Within ML-r²SCAN, the Pd2Si–diamond(110) interface is found to have an energy per unit interface area of 4.64 J m⁻². The (13-1) surface of FeAg4Pd (C2/m) was studied in ML-r2SCAN+rVV10, where its surface formation energy equals 1.40 J m⁻². The (0001) surface of Sr3(SbO4)2 (R-3m) was studied in ML-r²SCAN, where its ionization potential equals 4.75 eV. a-Si0.69Al0.17B0.14O1.845 was studied in ML-r²SCAN (remark: a learned potential made the glass), where its dielectric constant κ (static) equals 4.11.